ML-DFT (r2SCAN) predicts that Mg4Rh5Te (P4/mmm, tetragonal) has an absorptive part of the interband relative permittivity at 0.75 eV of 41.3.
ML-DFT (r2SCAN) predicts that Cu3Mg2Zn (R-3m, rhombohedral) has an absorptive part of the interband relative permittivity at 2 eV of 10.8.
ML-DFT (r2SCAN) predicts that EuSr (C2, monoclinic) has an elastic constant C12 of 9 GPa.
ML-DFT (r2SCAN) gives AlSr4W3 (P4/mmm, tetragonal) a universal anisotropy index A^U of 0.77.
ML-DFT (r2SCAN) gives Cr7Ge4La5NiRh2 (P4/mmm, tetragonal) a lowest of the three principal unscreened plasma energies of 1.05 eV.
ML-DFT (r2SCAN) gives Al60Ca3Sr4Ta3V6 (Fd-3m, cubic) an elastic constant C11 of 175 GPa.
ML-DFT (r2SCAN) gives O6PbSi2 (P32, trigonal) a F_vib(50 K) of 88.4 meV/atom.
ML-DFT (r2SCAN) predicts that Ag2NbO6Ta (P21212, orthorhombic) has an electron effective mass along c of 1.02 m_e.
ML-r2SCAN+U and HSE06 predicts that Ba2AlV2O8(OH) (P-1) has a maximum polar-mode LO frequency ω_LO of 3332 cm-1.
ML-r2SCAN+U predicts that BeNiAl4O8 (Cmc21) has a gap to the next-higher conduction band in the same spin channel of 0.00 eV.
ML-r2SCAN+rVV10 gives P4bm Ba2TiSi2O8(100) on R-3m CuCrO2(1-102) a minimum interfacial distance of 1.94 angstrom.
ML-r2SCAN+rVV10 gives AgF6PSe3 (C2/m, monoclinic) a valence-band separation E_v1 − E_v2 of 0.092 eV.
ML-DFT (r2SCAN) predicts that AsC3Sb5 (R-3m, rhombohedral) has a F_vib(50 K) of 52.0 meV/atom.
ML-DFT (r2SCAN) predicts that Ge2NiSr2 (Pbcm, orthorhombic) has a tensile modulus of 72 GPa.
ML-r2SCAN with HSE06's shift predicts that amorphous aluminum hafnium zirconium oxynitride (Al0.62Hf0.19Zr0.19O1.403N0.191) (remark: a learned potential made the glass; this method failed a lab check) has a refractive index at a wavelength of 633 nm of 1.955.
ML-r2SCAN+rVV10 predicts that Br2CoH20O6Se8 (P-1, triclinic) has a universal anisotropy index A^U of 1.15.